Estimates only: a machine-learned model predicted what each named method would give, and no value below is a calculation or measurement. Some random noise has been added.

The value we adopt for the surrogate r2SCAN relaxed work of adhesion of an overlayer of Ta(110) on Ti2N(111) (anti-rutile structure) with O at a dose of 9.3e14 cm^-2 at the buried interface (remark: not checked against measurements) is 1.96 J/m2.
We report the surrogate r2SCAN+rVV10 relaxed separation work for the Cd(0001)-on-polar orthorhombic hafnia-type ZrO2(100) interface carrying an amount of Zr equivalent to 0.90 ML (remark: this method failed a lab check: a work of adhesion's change between two substrates) as 2.2 J/m2.
If you need the film-substrate work of separation (including relaxation, with the impurity remaining on the surface where it is more stable) for a layer of Ag(111) on a substrate of Ti5Si3(10-10) (Mn5Si3 structure) with Cl at a dose of 1.1e15 cm^-2 sandwiched between them (remark: this method has passed no lab check, and failed one on pairs that react), surrogate r2SCAN+rVV10 gives 0.8 J/m².
If surrogate r2SCAN is used for Li(110) on Nb-ended aluminium diboride-type NbB2(0001) with S at a dose of 2.4e14 cm^-2 where the two meet (remark: not checked against measurements), the resulting impurity-modified work of separation is 2.0 J/m².
